# A fitted model's guesses

When V2Ga5 in contact with ZnO(000-1) is calculated with ML-DFT-r2SCAN, the interface energy is 0.56 J/m².